Machine-learning estimates, not calculations

NbSe2(0001) [P6_3/mmc] deposited on CsH(100) [Fm-3m]
functional: ML-predicted r2SCAN+rVV10
remark: this method failed a lab check: work of separation
work of separation: 0.42 J/m²

Fm-3m ZrN(100) on P-6m2 GaSe(0001)
functional: ML-predicted r2SCAN+rVV10
remark: this method failed a lab check: work of separation
work of separation: 0.93 J/m²

SrPd2(110) [Fd-3m] deposited on SiC(110) [F-43m]
functional: ML-predicted r2SCAN+rVV10
remark: this method failed a lab check: work of separation
work of separation: 2.85 J/m²

W2C(111) [Pbcn] deposited on Na(110) [Im-3m]
functional: ML-predicted r2SCAN+rVV10
work of separation: 1.54 J/m²

WB2(0001) [P6_3/mmc] deposited on ThN(111) [Fm-3m]
functional: ML-predicted r2SCAN+rVV10
work of separation: 4.07 J/m²

TaS3(10-1) [P2_1/m] deposited on NiSi(001) [Pnma]
functional: ML-predicted r2SCAN+rVV10
work of separation: 1.17 J/m²

Pm-3m TiRe(110) on Pm-3n Nb3Sn(100)
functional: ML-predicted r2SCAN+rVV10
work of separation: 4.47 J/m²

CaHBr(001) [P4/nmm] deposited on CuGaO2(01-12) [R-3m]
functional: ML-predicted r2SCAN+rVV10
work of separation: 0.29 J/m²

LiZn(110) [Fd-3m] deposited on CaTiO3(100) [Pnma]
functional: ML-predicted r2SCAN+rVV10
remark: this method failed a lab check: work of separation
work of separation: 1.19 J/m²

Th(111) [Fm-3m] deposited on CoSn2(100) [I4/mcm]
functional: ML-predicted r2SCAN+rVV10
work of separation: 2.61 J/m²

AgMg(110)–α-cristobalite-type SiO2(111) interface
functional: ML-predicted r2SCAN+rVV10
remark: this method failed a lab check: a work of adhesion's change between two substrates
work of separation: 0.94 J/m²

CoAl(110)–ZnF2(100) interface
functional: ML-predicted r2SCAN+rVV10
remark: this method has passed no lab check, and failed one on pairs that react
work of separation: 0.9 J/m²